Surrogate-model predictions

At the ML-predicted r2SCAN+rVV10 level, the cubic LuPd(100)/rhombohedral NaBiO₃(0001) interface (remark: this method failed a lab check: work of separation) shows a work of separation of 7.47 J/m².

At the ML-predicted r2SCAN+rVV10 level, the cubic Si(100)/tetragonal Cu₂HgGeS₄(001) interface shows a work of separation of 1.25 J/m².

At the ML-predicted r2SCAN+rVV10 level, P63/mmc Ti2AlC(0001) on P6422 TaSi2(10-10) shows a work of separation of 4.09 J/m².

According to ML-predicted r2SCAN+rVV10, the hexagonal Mg(101̄1)/tetragonal CdGeAs₂(100) interface (remark: this method failed a lab check: work of separation) has a work of separation of 1.28 J/m².

According to ML-predicted r2SCAN+rVV10, the AgMg(110)/CaMoO₄(112) interface (remark: this method failed a lab check: a work of adhesion's change between two substrates) has a work of separation of 0.79 J/m².

According to ML-predicted r2SCAN+rVV10, the RuAl(110)/SrF₂(111) interface (remark: this method failed a lab check: a work of adhesion's change between two substrates) has a work of separation of 0.49 J/m².

According to ML-predicted r2SCAN+rVV10, Pm-3m ThRh3(100) on Cmmm Nb5B6(010) has a work of separation of 5.86 J/m².

According to ML-predicted r2SCAN+rVV10, the monoclinic ZnSiO₃(100)/orthorhombic MgB₄(001) interface has a work of separation of 2.45 J/m².

At the ML-predicted r2SCAN+rVV10 level, the body-centered tetragonal In(001)/monoclinic Sc₂Si₂O₇(110) interface (remark: this method failed a lab check: work of separation) shows a work of separation of 0.37 J/m².

According to ML-predicted r2SCAN+rVV10, Fm-3m SrTe(100) on Pnma BaI2(100) has a work of separation of 0.37 J/m².

According to ML-predicted r2SCAN+rVV10, the fcc Ag(111)/SiO₂(001) (P4₁2₁2) interface (remark: this method failed a lab check: work of separation) has a work of separation of 0.95 J/m².

According to ML-predicted r2SCAN+rVV10, the marcasite-type CuSe₂(101)/tetragonal NdOBr(001) interface (remark: this method failed a lab check: work of separation) has a work of separation of 0.23 J/m².

According to ML-predicted r2SCAN+rVV10, the tetragonal HfO₂(100)/cubic Lu₂O₃(110) interface has a work of separation of 3.27 J/m².

According to ML-predicted r2SCAN+rVV10, the orthorhombic TiSi(210)/orthorhombic TcP₃(100) interface (remark: this method failed a lab check: work of separation) has a work of separation of 2.59 J/m².

According to ML-predicted r2SCAN+rVV10, P6422 TaSi2(0001) on Pm-3m MgAu(110) has a work of separation of 2.36 J/m².

According to ML-predicted r2SCAN+rVV10, the tetragonal NbP(103)/L12 ScRh₃(110) interface has a work of separation of 4.09 J/m².

According to ML-predicted r2SCAN+rVV10, the bcc Nb(100)/trigonal Li₂CeP₂(101̄1) interface (remark: this method failed a lab check: work of separation) has a work of separation of 3.03 J/m².

According to ML-predicted r2SCAN+rVV10, the monoclinic In₆S₇(001)/rhombohedral RbTbS₂(101̄4) interface has a work of separation of 0.7 J/m².

According to ML-predicted r2SCAN+rVV10, the hexagonal Re(101̄0)/tetragonal SrGa₄(101) interface has a work of separation of 3.4 J/m².

At the ML-predicted r2SCAN+rVV10 level, CoAl(110) on SrF2(110) (fluorite structure) (remark: this method failed a lab check: a work of adhesion's change between two substrates) shows a work of separation of 0.46 J/m².

At the ML-predicted r2SCAN+rVV10 level, the scheelite CaWO₄(001)/hexagonal AlN(112̄0) interface shows a work of separation of 2.34 J/m².

According to ML-predicted r2SCAN+rVV10, Pnma NdScO3(101) on Fm-3m NdN(100) has a work of separation of 1.42 J/m².

According to ML-predicted r2SCAN+rVV10, P-6m2 ZrTe(10-10) on P4/nmm WO3(001) (remark: this method failed a lab check: work of separation) has a work of separation of 0.71 J/m².

At the ML-predicted r2SCAN+rVV10 level, the rhombohedral Sb(011̄5)/fcc Au(110) interface shows a work of separation of 1.35 J/m².

At the ML-predicted r2SCAN+rVV10 level, the chalcopyrite AgAlTe₂(110)/zinc-blende AlSb(110) interface shows a work of separation of 1.13 J/m².

According to ML-predicted r2SCAN+rVV10, P-3m1 Nd2O2S(0001) on Immm K2PtS2(011) has a work of separation of 0.52 J/m².

According to ML-predicted r2SCAN+rVV10, the orthorhombic Pd₇Se₄(100)/orthorhombic Rh₂O₃(100) interface (remark: this method failed a lab check: work of separation) has a work of separation of 1.91 J/m².

At the ML-predicted r2SCAN+rVV10 level, the orthorhombic PtGe₂(010)/δ-Ni₂Si(101) interface shows a work of separation of 2.51 J/m².

At the ML-predicted r2SCAN+rVV10 level, Fm-3m LaS(100) on P63/mmc WSe2(0001) (remark: this method failed a lab check: work of separation) shows a work of separation of 0.81 J/m².

At the ML-predicted r2SCAN+rVV10 level, the cubic YbHg(100)/tetragonal CuAlS₂(101) interface (remark: this method failed a lab check: work of separation) shows a work of separation of 1.83 J/m².

According to ML-predicted r2SCAN+rVV10, the orthorhombic LaRh(010)/cubic SrSe(100) interface (remark: this method failed a lab check: work of separation) has a work of separation of 0.62 J/m².

At the ML-predicted r2SCAN+rVV10 level, I4/mmm SrO2(001) on Cmc21 SrBi2Ta2O9(100) shows a work of separation of 0.61 J/m².